Machine-learning estimates, not calculations

At the estimated r2SCAN+rVV10 level, the ZrC(100) (Fm-3m)/Ta5Si3(110) (I4/mcm) interface shows a work of separation (WoS) of 3.06 J m-2.

At the estimated r2SCAN+rVV10 level, P63mc MgTe(10-10) on P6322 BaAl2O4(0001) shows a work of separation (WoS) of 1.18 J m-2.

At the estimated r2SCAN+rVV10 level, the Cd(10-10) (P63/mmc)/BiVO4(110) (C2/c) interface (remark: this method failed a lab check: work of separation) shows a work of separation (WoS) of 0.62 J m-2.

According to estimated r2SCAN+rVV10, the TiSb2(101) (I4/mcm)/GaN(110) (F-43m) interface (remark: this method failed a lab check: work of separation) has a work of separation (WoS) of 2.26 J m-2.

According to estimated r2SCAN+rVV10, the PtSi(100) (Pnma)/HfSi2(001) (Cmcm) interface has a work of separation (WoS) of 2.7 J m-2.

According to estimated r2SCAN+rVV10, the Ti2Se(010) (Pnnm)/Lu(0001) (P63/mmc) interface has a work of separation (WoS) of 2.96 J m-2.

At the estimated r2SCAN+rVV10 level, the TmTl(111) (Pm-3m)/NbSe2(0001) (P63/mmc) interface shows a work of separation (WoS) of 1.94 J m-2.

At the estimated r2SCAN+rVV10 level, the PtSe2(0001) (P-3m1)/Sc2Se3(001) (Fddd) interface (remark: this method failed a lab check: work of separation) shows a work of separation (WoS) of 0.36 J m-2.

According to estimated r2SCAN+rVV10, the ZrGe2(021) (Cmcm)/CuInS2(110) (I-42d) interface (remark: this method failed a lab check: work of separation) has a work of separation (WoS) of 0.89 J m-2.

According to estimated r2SCAN+rVV10, the Ni3C(10-14) (R-3c)/Pt(100) (Fm-3m) interface has a work of separation (WoS) of 4.38 J m-2.

At the estimated r2SCAN+rVV10 level, the K2S(110) (Fm-3m)/PbS(110) (Fm-3m) interface shows a work of separation (WoS) of 0.57 J m-2.

At the estimated r2SCAN+rVV10 level, the Na2Se(110) (Fm-3m)/CdCl2(0001) (R-3m) interface shows a work of separation (WoS) of 0.19 J m-2.